These notes report only estimates from a machine-learned model of what the named methods would give, not calculations or measurements. Some random noise has been added.

The ML-predicted r2SCAN meta-GGA value of the segregation energy per dopant atom for the Mn interstitial placed at the Sn-on-Si(110) interface (remark: an idealized interface) is -1.7 eV.
According to ML-predicted HSE06 hybrid DFT, the E_bind (positive means attraction) for neutral defects for a defect pair of a Ba-for-Sc substitution and a vacancy on the Sc sublattice in cubic Sc2O3 (#206) equals 0.0 eV.
For a system consisting of the In(101)/Ta$_2$C(0001) junction incorporating 8.0e14 atoms/cm² of P (remark: not checked against measurements), the ML-predicted r2SCAN meta-GGA work of separation is 0.79 J m-2.
Entry for Br_Te–S_i in zincblende cadmium(II) telluride: ML-predicted HSE06 hybrid DFT binding energy (positive if they attract) (between neutral defects) = 1.52 eV.
The association energy (neutral pair from neutral constituents, positive means attraction) obtained with ML-predicted HSE06 hybrid DFT for the (Sb$_\text{Ga}$–Ag$_\text{i}$) defect complex in IGZO (P2/m, ordered alloy structure) is -0.2 eV.
Modelling In on Ge's site next to interstitial Mn in diamond-cubic Ge (Fd-3m) with ML-predicted HSE06 hybrid DFT, one finds that the binding energy (positive if they attract) (between neutral defects) is about 1.5 eV.
The ML-predicted r2SCAN meta-GGA prediction for the segregation energy (minimum dopant energy over interface sites minus its energy within the semiconductor) of an extra Ni atom between lattice sites at the interface between Sb and Si(110) (remark: an idealized interface) is -0.2 eV.
Note on Nb$_5$Si$_3$ on Ge(111) with one Co atom in an interstitial position at the interface (remark: an idealized interface): dopant segregation energy (positive if the dopant prefers the semiconductor interior to every interface site) with ML-predicted r2SCAN meta-GGA is -2.60 eV.
In the ML-predicted HSE06 hybrid DFT description of the Fe-Fe pair (Fe_i–Fe_i) in alpha-quartz SiO2 (P3221, no. 154), the binding energy (positive if they attract) (between neutral defects) is 1.6 eV.
With exchange and correlation described by ML-predicted r2SCAN meta-GGA, the interfacial segregation energy (energy at the preferred interface site, taking the semiconductor interior as zero) for Te on the Si sublattice at the interface of SiGe(100) with an overlayer of W (remark: an idealized interface) is about -1.2 eV.
